These calculated values have been blurred a little, so none is exact

wurtzite gallium(III) nitride, arsenic at the nitrogen position next to oxygen at the nitrogen position (As_N–O_N)
functional: approximate HSE06
association energy (Fermi energy at the conduction band edge, isolated defects minus complex): -0.08 eV

β-gallia, beryllium at the gallium position next to indium at the gallium position (Be_Ga–In_Ga)
functional: approximate HSE06
association energy (Fermi level at the host's own trapped hole's level, isolated defects minus complex): 0.28 eV